Surrogate-model predictions

## Fddd TiGe$_2$(111) covered by Pm$\bar{3}$m MgAu(110)
ML-r2SCAN+rVV10 results
work of separation: 1.5 J m⁻²

## C2/m MgV$_2$O$_6$(001) covered by I4/mmm Ca$_2$ZnN$_2$(110)
ML-r2SCAN+rVV10 results
work of separation: 1.4 J m⁻²

## P6/mmm LaZn5(10-10) on P-3m1 Li2CeP2(0001)
ML-r2SCAN+rVV10 results
remark: this method failed a lab check: work of separation
work of separation: 1.3 J m⁻²

## Pnma Cs$_2$S(100) covered by Pm$\bar{3}$n Nb$_3$Au(100)
ML-r2SCAN+rVV10 results
remark: this method failed a lab check: work of separation
work of separation: 1.1 J m⁻²

## P$\bar{6}$m2 NbN(10$\bar{1}$2) covered by Fddd TiSi$_2$(010)
ML-r2SCAN+rVV10 results
work of separation: 3.7 J m⁻²

## I-43d Cu15Si4(100) on Pm-3m TiTc(100)
ML-r2SCAN+rVV10 results
work of separation: 4 J m⁻²

## P$\bar{3}$m1 MgO$_2$H$_2$(0001) covered by P6/mmm TaB$_2$(0001)
ML-r2SCAN+rVV10 results
remark: this method failed a lab check: work of separation
work of separation: 0.5 J m⁻²

## I4$_1$/amd Sn(110) covered by I4$_1$md NbAs(001)
ML-r2SCAN+rVV10 results
work of separation: 2.9 J m⁻²

## Fm-3m Rh(111) on R-3c NdAlO3(0001)
ML-r2SCAN+rVV10 results
remark: this method failed a lab check: work of separation
work of separation: 1.4 J m⁻²

## Zn(0001) on Si3N4(10−10) (α-silicon nitride structure)
ML-r2SCAN+rVV10 results
remark: this method failed its lab check
work of separation: 1.7 J m⁻²

## R3m InSe(0001) covered by P4mm PbTiO$_3$(100)
ML-r2SCAN+rVV10 results
work of separation: 0.3 J m⁻²

## I4$_1$/a CaMoO$_4$(112) covered by P6$_3$mc CdSe(11$\bar{2}$0)
ML-r2SCAN+rVV10 results
work of separation: 0.6 J m⁻²

## Cmcm NiB(010) covered by P4/nmm ZrS(001)
ML-r2SCAN+rVV10 results
work of separation: 1.4 J m⁻²

## I4/mcm W2B(101) on F-43m InSb(110)
ML-r2SCAN+rVV10 results
remark: this method failed a lab check: work of separation
work of separation: 2.4 J m⁻²

## Pnma SrCaSi(001) covered by P2$_1$/c MoO$_2$(10$\bar{1}$)
ML-r2SCAN+rVV10 results
remark: this method failed a lab check: work of separation
work of separation: 2 J m⁻²

## Fd-3m LaPt2(110) on P63mc AlN(11-20)
ML-r2SCAN+rVV10 results
remark: this method failed a lab check: work of separation
work of separation: 2.1 J m⁻²

## P-6m2 MoC(10-10) on Fm-3m NbC(100)
ML-r2SCAN+rVV10 results
work of separation: 2.9 J m⁻²

## P4$_2$/mmc PtS(101) covered by Pm$\bar{3}$m LuPd(100)
ML-r2SCAN+rVV10 results
remark: this method failed a lab check: work of separation
work of separation: 3.8 J m⁻²

## P6/mmm YSi$_2$(10$\bar{1}$0) covered by P4/mmm TiAlN$_2$(001) [rock salt (100)]
ML-r2SCAN+rVV10 results
work of separation: 2.7 J m⁻²

## Pm$\bar{3}$m Ti$_3$AlC(100) covered by I4$_1$md NbAs(101)
ML-r2SCAN+rVV10 results
work of separation: 3 J m⁻²

## Pca21 CoAsS(010) on P63mc PbI2(0001)
ML-r2SCAN+rVV10 results
work of separation: 0.3 J m⁻²

## Fm$\bar{3}$m TaN(100) covered by P4$_2$/mnm IrO$_2$(101)
ML-r2SCAN+rVV10 results
work of separation: 4.3 J m⁻²

## Pm$\bar{3}$m TmAu(110) covered by Im$\bar{3}$m Li(110)
ML-r2SCAN+rVV10 results
work of separation: 1.6 J m⁻²

## P$\bar{3}$m1 ZrTe$_2$(0001) covered by I4$_1$md NbAs(103)
ML-r2SCAN+rVV10 results
work of separation: 0.5 J m⁻²